Neural-network predictions (not simulated directly):

At the ML-r2SCAN+rVV10 shifted to the HSE06 gap level, C10H10CoI (Cmcm) shows a birefringence in the long-wavelength limit of 0.235. At the ML-DFT-r2SCAN level, Na2CdPbS4 (Pmn2_1) (at 300 K) shows a thermal-conductivity-weighted median phonon lifetime of 15.0 ps. At the ML-r2SCAN+rVV10 shifted to the HSE06 gap level, ordered BaTe0.5S0.5 (P6_3/mmc) shows a refractive index along the c axis at 589 nm of 2.41. According to ML-DFT-r2SCAN, In2B (C2/m) has a density of states at the Fermi level of 0.300 per eV per atom. At the ML-DFT-r2SCAN level, UVAl5 (P4/mmm) shows an imaginary dielectric function ε_2 (interband only) at 3 eV of 14.6. At the ML-DFT-r2SCAN level, Ca2Pd (Pnma) shows an electrical resistivity times electron mean free path (ρ·λ) for transport along the best axis of 23.6 ×10⁻¹⁶ Ω m². According to ML-DFT-r2SCAN, Na3LiTl4Br4Cl12 (P1) has an electronic band gap at the r2SCAN level without SOC of 2.02 eV. According to ML-DFT-r2SCAN, CaYGaC2 (P6_3/mmc) has a bulk modulus (K) of 95 GPa. At the ML-DFT-r2SCAN level, RbNaInCl3 (Pma2) shows a net magnetization of 0.000 μB per atom. According to ML-DFT-r2SCAN, YNi6N4 (P-6m2) has a reflectance at 650 nm of 44.5 %. According to ML-DFT-r2SCAN, Ru5IrLi6 (Immm) has a DOS at the Fermi level of 0.570 per eV per atom. At the ML-DFT-r2SCAN level, Sr2Zn3Ge (Pmm2) shows a lowest free-carrier plasma energy of 3.32 eV.